Machine-learning estimates, not calculations

{"formula": "monoclinic GaInO4Zn", "sg": "No. 10", "case": "defect pair of a Sn substitutional on In and vanadium at an interstitial site, ordered alloy structure", "xc": "surrogate HSE06", "pairing energy (positive means attraction) for Sn_In^• + vanadium_i^• ⇌ (Sn_In–vanadium_i)^•• [eV]": -0.34}